Formula; Symmetry; Case; Method; Result
Tm3Nb9Ge12S4; I4/mmm; Nb and Ge on each other's sites, charge: 0; ML-r²SCAN+rVV10; defect formation energy E_form of a closely spaced antisite pair 2.9 eV
Mg3Fe2Dy4Se12; Cm, no. 8; -; ML-r²SCAN+rVV10; K_0 55 GPa